Values estimated by a neural network (not simulated directly):

Calculations on Mg9Mn3Nd2P7 (space group P-6, No. 174) with ML-DFT-r2SCAN yield a shear modulus of 48.7 GPa.